Output of a DFT surrogate for possibly hypothetical materials (not first-principles results):

At the ML-DFT (r2SCAN) level, Y3AuMg2 (P4/mmm) shows a reflectance at 550 nm of 52 %.

According to ML-DFT (r2SCAN), Ti3Si2GeRuC2 (R3m) has a reflectance at 550 nm of 51 %.

According to ML-DFT (r2SCAN), LaCr₃Bi₂PdPt₁₃Rh (Cmmm, No. 65) has a reflectance at 550 nm of 60 %.

According to ML-DFT (r2SCAN), Mo₃Ni (Pm3̄n, No. 223) has a reflectance at 550 nm of 67 %.

At the ML-DFT (r2SCAN) level, MgPd₆Ga (P4/mmm, No. 123) shows a reflectance at 550 nm of 63 %.

At the ML-r²SCAN+rVV10 level, Pu₂Pt₂Te (P4/mbm, No. 127) shows a reflectance at 550 nm of 50 %.

At the ML-DFT (r2SCAN) level, FeSnP (Iba2) shows a reflectance at 550 nm of 52 %.

At the ML-DFT (r2SCAN) level, ZrFeCu5 (P4/mmm) shows a reflectance at 550 nm of 55 %.

According to ML-DFT (r2SCAN), Sc₃Fe₁₂Sn₈Ge₁₆Au₄N (Cmmm, No. 65) has a reflectance at 550 nm of 54 %.

At the ML-DFT (r2SCAN) level, Y₄Fe₂Sb₃Pt₃ (P1̄, No. 2) shows a reflectance at 550 nm of 44 %.

At the ML-DFT (r2SCAN) level, Cu3Rh4Ge (P4/mmm) shows a reflectance at 550 nm of 56 %.

At the ML-DFT (r2SCAN) level, Ba₃Ag₂Au (Cmmm, No. 65) shows a reflectance at 550 nm of 35 %.

According to ML-DFT (r2SCAN), Y₁₀Ga₁₀Sb₁₂Pt₁₅Rh₃ (P4mm, No. 99) has a reflectance at 550 nm of 47 %.

At the ML-DFT (r2SCAN) level, AgHf4S8 (R-3m) shows a reflectance at 550 nm of 29 %.

At the ML-DFT (r2SCAN) level, HfTa₆Sn₆ (P6/mmm, No. 191) shows a reflectance at 550 nm of 51 %.

At the ML-DFT (r2SCAN) level, CuPtRh₂ (P2₁3, No. 198) shows a reflectance at 550 nm of 75 %.

At the ML-DFT (r2SCAN) level, Hf₃Ga₂Zn₉ (Immm, No. 71) shows a reflectance at 550 nm of 52 %.

According to ML-DFT (r2SCAN), Zn₈In₃Ni₂Pd₁₆Pt₄ (C2/m, No. 12) has a reflectance at 550 nm of 61 %.

At the ML-DFT (r2SCAN) level, Sb₄Se₂Te (Cmmm, No. 65) shows a reflectance at 550 nm of 67 %.

According to ML-DFT (r2SCAN), YGa₄Al (P3₂12, No. 153) has a reflectance at 550 nm of 72 %.

At the ML-DFT (r2SCAN) level, TiPdAu₃ (Cm, No. 8) shows a reflectance at 550 nm of 55 %.

According to ML-DFT (r2SCAN), ThRuC₂ (Amm2, No. 38) has a reflectance at 550 nm of 48 %.

According to ML-DFT (r2SCAN), HfZrP (C2/m, No. 12) has a reflectance at 550 nm of 49 %.

At the ML-r²SCAN+rVV10 level, GaCoBi₂ (I4̄2d, No. 122) shows a reflectance at 550 nm of 52 %.

At the ML-DFT (r2SCAN) level, Ag₃Zn₇Ta₂ (P2/m, No. 10) shows a reflectance at 550 nm of 58 %.

At the ML-DFT (r2SCAN) level, ZrTi₂N (R3̄m, No. 166) shows a reflectance at 550 nm of 53 %.

At the ML-DFT (r2SCAN) level, Zr5InGa13Ru6 (I212121) shows a reflectance at 550 nm of 51 %.

At the ML-DFT (r2SCAN) level, BaAuYSn₂ (I4̄m2, No. 119) shows a reflectance at 550 nm of 48 %.

According to ML-DFT (r2SCAN), ScMnNiP₂ (I4̄m2, No. 119) has a reflectance at 550 nm of 48 %.

According to ML-DFT (r2SCAN), Sr₂Ti₂Al₇VPt₅ (C2/m, No. 12) has a reflectance at 550 nm of 54 %.

According to ML-DFT (r2SCAN), Sc₉Cu₂Au (P4̄2₁m, No. 113) has a reflectance at 550 nm of 53 %.

According to ML-DFT (r2SCAN), SrPdAu₄ (F4̄3m, No. 216) has a reflectance at 550 nm of 56 %.